a (101)-oriented Cu2Ir3 surface (#139) was studied in an ML model of the study of adsorption in HSE06+D4 (starting from r²SCAN's structures), where its adsorption energy of O by HSE06+D4 equals 0.25 eV. A Cr substitutional on Ga (Cr_Ga) in GaO6Sc3 (#148) was studied in ML-r²SCAN with HSE06 band edges (remark: further charges may be stable), where its transition level above valence band (0/-1) equals 5.29 eV. the In0.5Al0.3125Ga0.1875As/AlAs1−xSbx (x = 0.1875) heterojunction, coherently strained to (001)-oriented InP was studied in ML-HSE06+SOC (remark: this method failed a lab check), where its hole barrier from the first layer into the second equals 0.04 eV. Within ML-r²SCAN with HSE06 band edges, a Zn substitutional on Cu (Zn_Cu) in AsCuGa2Se2 (#119) (at the chemical potential limit most favorable to the defect) (remark: further charges may be stable) is found to have a formation energy with Fermi level in mid gap of 0.15 eV. Within ML-DFT (r2SCAN), CaGeSe2 (#123) (remark: without LO-TO splitting) is found to have a highest zone-center phonon of 192 cm⁻¹. Within ML-r²SCAN+rVV10 with HSE06 band edges, I4/m Ti4O5(001) on F-43m NbRuSb(110) (remark: this method failed a lab check) is found to have an electron barrier of 0.50 eV. a ZrRu/AlGaN2 (10-10) Schottky junction was studied in ML-r²SCAN with HSE06 band edges (remark: this method failed a lab check), where its electron barrier equals 1.44 eV. The (011) surface of InSi4SnPt2 (P-1) was studied in ML-DFT (r2SCAN), where its surface energy equals 0.93 J/m². Within ML-r²SCAN+rVV10 with HSE06 band edges, an In (101)/delafossite-type CuAlO2 (01−12) stack is found to have an electron barrier of 1.35 eV. amorphous Al2O3 with a largely disordered Sr overlayer was studied in ML-DFT (r2SCAN) (remark: a learned potential made the glass), where its unrelaxed work of separation equals 2.88 J/m². Within ML-hybrid DFT (HSE06), a (001)-oriented CaSiSr surface (#62) (from the bulk band edges) is found to have an ionization energy of 2.58 eV. HfZn2 on InP(110) was studied in ML-DFT (r2SCAN), where its interface energy equals 0.26 J/m². N18Sc3Zr16 (#65) was studied in ML-DFT (r2SCAN), where its bulk modulus equals 251 GPa. Within ML-DFT (r2SCAN), a neutral Sm monovacancy (V_Sm) in As2NiSm2 (#194) (Sm-rich) is found to have a formation energy of 4.75 eV. Ba2BrF2I (#99) was studied in ML-hybrid DFT (HSE06), where its electronic permittivity equals 3.25. Within ML-DFT (r2SCAN), CaNiSb6 (#123) is found to have a phonon-limited resistivity at 300 K of 61 μΩ cm.